Properties predicted by machine learning for possibly hypothetical materials (not calculations).

Tl3SbS3 (space group P213) was studied in ML-r2SCAN+rVV10, where its density equals 7.00 g cm⁻³. Within ML-r²SCAN, Y2Ta3Fe3 (space group Cmc21) is found to have a stiffness matrix element C11 of 190 GPa. glassy 60.2ZnO-26.1SiO₂-8Nb₂O₅-5.7In₂O₃ (mol%) was studied in ML-r2SCAN+rVV10 (remark: a learned potential made the glass), where its bond length (mean) equals 1.931 Å. orthorhombic BaSi₂O₅(100)/hexagonal AlN(11-20) was studied in ML-r2SCAN+rVV10, where its potential step due to the interface dipole equals -3.23 eV.